# Predictions of a model fitted to DFT for known or invented materials

When the AlGaAs (Al fraction 0.5)–In0.0625Al0.9375As0.5P0.5 heterointerface, coherently strained to (110)-oriented In0.0625Al0.9375As is calculated with ML-HSE06 with spin–orbit coupling (remark: this method failed a lab check), the CBO (In0.0625Al0.9375As0.5P0.5 − Al0.5Ga0.5As) is -0.34 eV.